Estimated by a model fitted to DFT

We ran ML-estimated r²SCAN+rVV10 on a film of MnS(100) on ZnSiN2(010) and found that its work of separation is 1.85 J/m². When a film of Bi(01-12) on NdCd(111) is calculated with ML-estimated r²SCAN+rVV10, the work of separation is 1.7 J/m². We ran ML-estimated r²SCAN+rVV10 on a film of Mo2C(101) on BeO(10-10) (remark: this method failed a lab check: work of separation) and found that its work of separation is 1.12 J/m². When Pm-3m MgPd(110) on C2/c NdB3O6(10-1) is calculated with ML-estimated r²SCAN+rVV10 (remark: this method failed a lab check: work of separation), the work of separation is 0.78 J/m².